Surrogate-model predictions for real and hypothetical materials (not calculations).

Calculations on As1 Ir2 Mg1 [Pnma] with ML-r²SCAN yield a permittivity at 633 nm (ε1) of 5.7.
With ML-r²SCAN+U, we obtain for Cd1 Na2 O2 [C2/c] a zero point energy of 45.4 meV/atom.
Calculations on Hf1 P8 Sc4 Zr3 [R-3m] with ML-r²SCAN yield an interband ε2 (1 eV) of 6.0.
With ML-r²SCAN+rVV10 shifted to the HSE06 gap, we obtain for Au1 La1 Se3 Sr1 [P21/m] a birefringence at long wavelengths of 0.144.
With ML-r²SCAN, we obtain for C1 Co1 Ge3 Pr1 [Cmcm] a reflectance (650 nm) of 50.5 %.
With ML-r²SCAN, we obtain for ordered Sr3Mg0.5Zn0.5 [Amm2] a longitudinal sound speed of 2.87 km/s.
Calculations on Ga5Ag2Au3S10 [P-1] with ML-r²SCAN yield an estimated least direct gap slope with log volume of -0.79 eV.
With ML-r²SCAN+U, we obtain for Mn1 Ni1 O10 Os2 Zn2 [R3] an elastic constant (C33) of 234 GPa.